Rough figures, taken from calculations and perturbed at random.

Using approximate r²SCAN, we find that the complex binding energy for Nb_Zr⁺ + O_i²⁻ -> (Nb_Zr-O_i)⁻ (positive = bound) for a pair made of an O self-interstitial and Nb at the Zr position in monoclinic ZrO2 (#14) is 0.43 eV.
For Ba on Hf's site next to N on O's site in monoclinic HfO2 (P21/c) (remark: the host may rearrange around Ba_Hf(0)), we find the approximate r²SCAN complex binding energy for Ba_Hf⁰ + N_O²⁺ -> (Ba_Hf-N_O)²⁺ (positive = bound) to be 3.53 eV.
Applied to a pair made of P on a lattice site and As on a lattice site in cubic diamond (C), approximate r²SCAN gives the complex binding energy for As_C⁺ + P_C⁺ -> (As_C-P_C)²⁺ (positive = bound) as -2.7 eV.
The approximate PBE0 result for the complex binding energy for F_O⁺ + F_i⁺ -> (F_O-F_i)²⁺ (positive = bound) of a pair made of the F interstitial and F at the O position in monoclinic ZrO2 (#14) (remark: F_O–F_i(+2) can rearrange into a lower defect; F_O–F_i can rearrange into a lower defect; F_i(+1) can rearrange into a lower defect; F_i can rearrange into a lower defect) is about -0.19 eV.
[approximate r²SCAN] The complex binding energy for C_B⁻ + O_N⁰ -> (C_B-O_N)⁻ (positive = bound) for a pair made of O at the N position and C at the B position in c-BN is about 2.5 eV.
In the approximate r²SCAN description of an oxygen divacancy in MgO, the complex binding energy for V_O⁺ + V_O⁺ -> (V_O-V_O)²⁺ (positive = bound) is about 0.01 eV.
Method: approximate r²SCAN; property: complex binding energy for La_Zr⁺ + Y_Zr⁰ -> (La_Zr-Y_Zr)⁺ (positive = bound); structure: a pair made of Y at the Zr position and La at the Zr position in monoclinic HfZrO4 (#7, atomically ordered alloy) (remark: the host may rearrange around La_Zr–Y_Zr(+1); the host may rearrange around La_Zr(+1)); value: 0.48 eV.
The approximate PBE0 complex binding energy for Hf_In⁺ + V_Ga³⁻ -> (Hf_In-V_Ga)²⁻ (positive = bound) for Hf on In's site next to a vacancy of Ga in InGaZnO4 (P2/m, an ordered alloy) (remark: Hf_In–v_Ga can rearrange into a lower defect; v_Ga can rearrange into a lower defect) is about 0.9 eV.
Modelling a pair made of Zr at the Al position and O at the N position in AlN with approximate PBE0, one finds that the complex binding energy for O_N⁺ + Zr_Al⁻ -> (O_N-Zr_Al)⁰ (positive = bound) is 1.40 eV.
For a pair made of an O-on-N antisite defect and an O-on-N antisite defect in sinoite (Si2N2O), the approximate HSE06 complex binding energy for O_N⁺ + O_N⁺ -> (O_N-O_N)²⁺ (positive = bound) is -1.0 eV.
In the case of Si on Ga's site next to interstitial H in wurtzite GaN (P63mc), the complex binding energy for Si_Ga⁺ + H_i⁺ -> (Si_Ga-H_i)²⁺ (positive = bound) from approximate HSE06 is about -0.35 eV.
